CaY2O4 (Pnma)
functional: ML-r2SCAN meta-GGA
remark: without LO-TO splitting
highest Γ-point phonon frequency: 646 cm⁻¹

amorphous SiO2/HfO2 with a mixed-oxide dipole layer (50% Ca, 50% Na)
functional: ML-r2SCAN meta-GGA
remark: a learned potential made the glass; this method failed a lab check; the HfO2 is largely crystalline
Vth change: -1.264 V

amorphous Ca21Ga9Se70
functional: ML-r2SCAN with HSE06's shift
remark: a learned potential made the glass; this method failed a lab check
estimated optical band gap (Tauc): 1.83 eV

film of Pr0.6Nb0.4S2.2 on GaN
functional: ML-r2SCAN with hybrid band edges
remark: a learned potential made the glass; this method failed a lab check; 4f levels left out
conduction band offset (Pr0.6Nb0.4S2.2 relative to GaN): 0.75 eV

HfNi2Si2 in contact with CdTe(110)
functional: ML-r2SCAN meta-GGA
interface energy per unit area: 1.19 J m-2

amorphous SiO2/HfO2 with an oxide layer of 75% Ca and 25% Ac
functional: ML-r2SCAN meta-GGA
remark: a learned potential made the glass; this method failed a lab check; the HfO2 is largely crystalline
Vth change: -0.830 V

Ir3Pt2Zr (P6/mmm, no. 191)
functional: ML-r2SCAN meta-GGA
estimated E_gap: 0.00 eV

YAg in contact with α-Ga2O3(0001)
functional: ML-r2SCAN meta-GGA
interface energy per unit area: -5.49 J m-2

PrCu4Sn3IBr (Pmm2), (120) surface
functional: ML-r2SCAN+rVV10
surface formation energy: 0.59 J m-2

85.7GeO2-12Y2O3-2.3Al2O3 glass (mol%)
functional: ML-r2SCAN meta-GGA
remark: a learned potential made the glass
per-atom formation energy: -2.44 eV atom⁻¹

PbSr3S4 (211) (Pmmm, no. 47)
functional: ML-r2SCAN+rVV10
surface formation energy: 0.61 J m-2

77.2ZrO2-8.7Al2O3-14.1TiO2 glass (mol%)
functional: ML-r2SCAN with HSE06's shift
remark: a learned potential made the glass; this method failed a lab check
estimated optical band gap (Tauc): 4.49 eV

Mo2TiCaO8 (I-4, no. 82)
functional: ML-HSE06 hybrid DFT
estimated E_gap: 1.55 eV

single-layer GaSe contacted by Re(10-10)
functional: ML-r2SCAN+rVV10
unrelaxed separation energy per unit area: 2.01 J m-2

Zn2NiAs2 (Fdd2, no. 43)
functional: ML-r2SCAN meta-GGA
heat of formation: -0.17 eV atom⁻¹

MoNb6TiO20 (Pm, no. 6), chromium atom occupying a molybdenum lattice site (Cr_Mo)
functional: ML-r2SCAN with HSE06 band edges
remark: further charges may be stable
ε(0/−1) − Ev: 1.95 eV